Estimated by a model fitted to DFT

According to ML-HSE06, a complex of a Cd_Hf substitution and an yttrium atom occupying a hafnium site in HfZrO4 [Pc] (an ordered alloy) (remark: shallow levels aren't counted) has a transition level above valence band (-1/-3) of 1.37 eV.
According to surrogate HSE06, a Ca atom occupying a Hf site next to substitutional Si on the O sublattice in monoclinic HfO2 (remark: shallow levels aren't counted) has a +2/0 level relative to the VBM of 3.16 eV.